Formula; Symmetry; Method; Remark; Highest Γ-point phonon frequency [cm⁻¹]
CaO2; No. 58; ML-r2SCAN+rVV10; without LO-TO splitting; 921
F5H3O3STl2; No. 62; ML-r²SCAN; without LO-TO splitting; 3447
NdCd3P3; P63/mmc; ML-r2SCAN+rVV10; without LO-TO splitting; 316
ordered Mg0.8Zn0.2Se; No. 11; ML-r2SCAN+rVV10; without LO-TO splitting; 317